Estimates for ideal, clean interfaces

With estimated r²SCAN+rVV10, we obtain for a face-centered cubic actinium(110)/cubic iron(110) junction a work per unit area to separate the interface into two free surfaces of 2.51 J m⁻².
Calculations on a trigonal Ti₆O(10-10)/monoclinic magnesium tungstate (010) junction with estimated r²SCAN+rVV10 (remark: this method failed a lab check: work of separation) yield a work per unit area to separate the interface into two free surfaces of 2.5 J m⁻².
With estimated r²SCAN+rVV10, we obtain for P4/nmm BaHI(001) on Fm-3m RbCl(100) a work per unit area to separate the interface into two free surfaces of 0.2 J m⁻².
Calculations on beryllium aluminate (100) with a lithium(110) overlayer with estimated r²SCAN+rVV10 (remark: this method failed a lab check: a work of adhesion's change between two substrates) yield a reversible work per unit area to separate the interface into two free surfaces of 2.08 J m⁻².